Machine-learning estimates, not calculations

film of cubic HfW2(111) on face-centered cubic Ac(111) by estimated r2SCAN+rVV10 → work of interfacial separation 3.1 J/m^2
Fd-3m Bi2Ir2O7(110) on C2/m Ta2Te3(20-1) by estimated r2SCAN+rVV10 → work of interfacial separation 0.81 J/m^2